Surrogate-model predictions (not first-principles results)

With ML-PBEsol+U, we obtain for Cs$_{4}$MnF$_{6}$ (R$\bar{3}$c) an electronic permittivity of 2.54.
Calculations on AmVO$_{3}$ (P2$_{1}$/c) with ML-r2SCAN+U and PBEsol+U yield an electronic permittivity of 8.8.
Calculations on Ba$_{3}$CoO$_{4}$·3H$_{2}$O (R3) with ML-HSE06 hybrid DFT yield an electronic permittivity of 3.08.
With ML-r2SCAN meta-GGA, we obtain for Sr$_{5}$CdO$_{6}$ (P$\bar{1}$) an electronic permittivity of 3.75.